Properties predicted by machine learning for possibly hypothetical materials:

Formula  Space group  Method  Bulk modulus [GPa]
CaAs  P-62m  ML-r²SCAN  50.5
Ac₂MoO₅  No. 62  ML-r²SCAN  128
Ba₆(NH₂)₂Ge₅  No. 12  ML-r²SCAN+D4  33.9
Cu₂SnO₄  No. 74  ML-r²SCAN+U  145
Y₃Rh₅Ga₂  No. 127  ML-r²SCAN  140
Hg₃SSe₂  No. 9  ML-r²SCAN  51.8
Mn₂Sn₅Mo₃C₅  No. 63  ML-PBEsol  127
CaCo₂H₆  No. 51  ML-r²SCAN  80
CaSi₄AsHO₁₁  No. 2  ML-r²SCAN  82
TaNbFe₂O₈  No. 163  ML-r²SCAN+U  209
PtSnO  No. 29  ML-r²SCAN  154
ordered Mg₀.₅Hg₀.₅S  No. 156  ML-r²SCAN  59
RbCrO3Cl  P21/c  ML-r²SCAN  14.6
Sr₂TmNbO₆  No. 225  ML-r²SCAN  155
InGe₂SbTe₆  No. 146  ML-r²SCAN+rVV10  25.9
Nb₆WBi  No. 210  ML-r²SCAN  184
Ti₃ScN  No. 201  ML-PBEsol  131
Ba₃Pt₂  No. 166  ML-r²SCAN+rVV10  19.6
LaMn₃Sb₄  No. 69  ML-r²SCAN  55
K₃In₃BAsSe₉  No. 8  ML-r²SCAN  17.9
Na₃SbO₄  No. 2  ML-r²SCAN+rVV10  76
Ti₉In₅Si₃Ge₂  No. 123  ML-r²SCAN  113
Mg2MnRuO6  C2/m  ML-r²SCAN  172
Nb3Gd3S5  P63/mmc  ML-PBEsol  123
CuTi₅S₁₀  No. 2  ML-r²SCAN  51.7
Ge₂BiTe  No. 166  ML-r²SCAN+rVV10  58
Co₂AlB₂  No. 65  ML-r²SCAN  228
Ti2Sr3Zn  P-3m1  ML-r²SCAN  25.1
Na₂N  No. 44  ML-r²SCAN  14.9
YNi2Pd9  P4/mmm  ML-r²SCAN  163
Sr₂Hf₃Mg₅CuRh  No. 38  ML-r²SCAN+rVV10  49.8
PuICl  No. 156  ML-r²SCAN+rVV10  20.4